Machine-learned estimates follow: all values approximate what the named method would give, and none is a calculation or measurement. Some random noise has been added.

For one germanium atom in place of a host Si atom placed at the silver-on-silicon (110) interface (remark: an idealized interface), the segregation energy (dopant energy at the best interface site minus that inside the semiconductor) at the ML-predicted r²SCAN level of theory is 0.0 eV.
Note that the ML-predicted r²SCAN segregation energy (negative when the best interface site is more stable than a site inside the semiconductor) for gallium substituting for Si at the interface of silicon (100) with an overlayer of a-Zr<sub>0.7</sub>La<sub>0.3</sub>O<sub>1.85</sub> (remark: an idealized interface; a learned potential made the glass) is about -0.3 eV.
The ML-predicted r²SCAN value of the segregation energy (final minus initial energy as the dopant leaves the semiconductor interior for the best interface site) for a single magnesium atom replacing Si at the plane of contact between tantalum carbide (rock salt) and silicon (100) (remark: an idealized interface) is -3.3 eV.
Question: For one nitrogen atom in place of a host Si atom at the interface that silicon (100) forms with lutetium (remark: an idealized interface), what is the segregation energy (minimum dopant energy over interface sites minus its energy within the semiconductor) in ML-predicted r²SCAN? Answer: -3.36 eV.
For ruthenium (hcp) on germanium (110) with the W_i defect at the interface (remark: an idealized interface), ML-predicted r²SCAN gives the bulk-to-interface segregation energy as -4.4 eV.
We consider carbon at an interstitial site at the silicon (111) face beneath a layer of cobalt disilicide (remark: an idealized interface), for which the ML-predicted r²SCAN interfacial segregation energy (energy at the preferred interface site, taking the semiconductor interior as zero) is about -2.3 eV.
For substitutional arsenic at the interface between NbRh<sub>3</sub> and silicon (100) (remark: an idealized interface), ML-predicted r²SCAN gives the interfacial segregation energy as -0.7 eV.
